Estimates, from a fitted model

Example 2.3. IrMnGd2O6 has an ML-estimated maximum zone-centre phonon frequency of 659 cm^-1.

Example 2.3. K3Cu5O3.85S0.15 has an ML-estimated maximum zone-centre phonon frequency of 691 cm^-1.

Example 2.3. PTaO4 has an ML-estimated maximum zone-centre phonon frequency of 1249 cm^-1.

Example 2.3. RbTiPO has an ML-estimated maximum zone-centre phonon frequency of 752 cm^-1.